ML-r²SCAN gives Co1 P1 Rh6 Si2 Ti2 (R-3m, #166) a resistivity–mean free path product along the worst axis of 47 ×10⁻¹⁶ Ω m². ML-r2SCAN with HSE06 band edges gives B on In's site in Ag2InBS4 (I-4) (in the growth that favours it most) (remark: further charges may be stable) a defect formation energy at the valence band maximum (q = 0) of 0.5 eV.